compound & symmetry & system & functional & work function [eV] \\
\hline
Ru5Si3 (2 1 1) surface & #140 & - & ML-PBEsol & 4.88 \\
Te5Ir6Rh & Amm2 & (111) surface & ML-r2SCAN & 4.53 \\